Predictions of a model fitted to DFT for known or invented materials (not calculations)

[ML-DFT-r2SCAN] RhCuGa2 [P2_1], (1 0 0) surface plane: tensile surface stress τ averaged over in-plane directions = 1.96 N/m
[ML-DFT-r2SCAN] AgZn2InSe4 [I-42m], (1 0 1) surface plane: tensile surface stress τ averaged over in-plane directions = -0.08 N/m
[ML-r2SCAN+rVV10] CsTa2Cu3Se4S3 [Pna21], (110) surface: tensile surface stress τ averaged over in-plane directions = -0.06 N/m
[ML-DFT-r2SCAN] Si3RuO [Cmcm], (1 3 0) surface plane: tensile surface stress τ averaged over in-plane directions = 1.01 N/m
[ML-DFT-r2SCAN] Li2HgO2 [Immm], (011) surface: tensile surface stress τ averaged over in-plane directions = 0.09 N/m
[ML-DFT-r2SCAN] Sc2ZnAl [P4/mmm], (1 0 0) surface plane: tensile surface stress τ averaged over in-plane directions = 1.27 N/m
[ML-r2SCAN+rVV10] Sr3S2O [Cmcm], (0 2 1) surface plane: tensile surface stress τ averaged over in-plane directions = 0.31 N/m
[ML-DFT-r2SCAN] ordered PdGe0.5Sn0.5 [Fm-3m], (3 1 1) surface plane: tensile surface stress τ averaged over in-plane directions = 1.96 N/m
[ML-DFT-r2SCAN] AgCu2PSe4 [Pmn21], (110) surface: tensile surface stress τ averaged over in-plane directions = -0.13 N/m
[ML-DFT-r2SCAN] Sr2Cr3CuRe3Si [R-3m], (10-14) surface plane: tensile surface stress τ averaged over in-plane directions = 0.91 N/m
[ML-DFT-r2SCAN] BaRu2O8 [R-3], (01-12) surface: tensile surface stress τ averaged over in-plane directions = 0.31 N/m
[ML-DFT-r2SCAN] BaZnP2O7 [P-1], (010) surface: tensile surface stress τ averaged over in-plane directions = 0.55 N/m